Estimates for ideal, clean interfaces

{"formula": "ferroelectric orthorhombic HfO₂ (100) with a ZrB₁₂ (100) overlayer", "xc": "ML-r2SCAN+rVV10", "remark": "this method failed a lab check: work of separation", "work of separation [J/m²]": 2.28}
{"formula": "F-43m ScPtSb(110) on R-3m B6As(10-11)", "xc": "ML-r2SCAN+rVV10", "work of separation [J/m²]": 2.21}
{"formula": "Pt₆Si₅ (001) with a HoTl (110) overlayer", "xc": "ML-r2SCAN+rVV10", "work of separation [J/m²]": 2.98}
{"formula": "RbN₃ (001) with a LiZn (110) overlayer", "xc": "ML-r2SCAN+rVV10", "remark": "this method failed a lab check: work of separation", "work of separation [J/m²]": 0.69}
{"formula": "NbRuSb (100) with a Cs (100) overlayer", "xc": "ML-r2SCAN+rVV10", "remark": "this method failed a lab check: work of separation", "work of separation [J/m²]": 1.11}
{"formula": "Pnma SrNbO3(010) on I4/mcm Ir3Si(001)", "xc": "ML-r2SCAN+rVV10", "work of separation [J/m²]": 2.94}
{"formula": "SrPd₅ (101̄0) with a bcc W (111) overlayer", "xc": "ML-r2SCAN+rVV10", "work of separation [J/m²]": 4.87}
{"formula": "PrCd (110) with a ZrMo₂ (110) overlayer", "xc": "ML-r2SCAN+rVV10", "work of separation [J/m²]": 3.08}
{"formula": "HoS (100) with a V₃Sb (100) overlayer", "xc": "ML-r2SCAN+rVV10", "work of separation [J/m²]": 1.89}
{"formula": "Nb (110) in contact with TiSi₂ (001) (C54 structure)", "xc": "ML-r2SCAN+rVV10", "remark": "this method has passed no lab check, and failed one on pairs that react", "work of separation [J/m²]": 4.27}
{"formula": "GaS (0001) with a Pt₃Ge (101) overlayer", "xc": "ML-r2SCAN+rVV10", "remark": "this method failed a lab check: work of separation", "work of separation [J/m²]": 0.59}
{"formula": "IrO₂ (110) with a Ni₃Ge (100) overlayer", "xc": "ML-r2SCAN+rVV10", "work of separation [J/m²]": 3.28}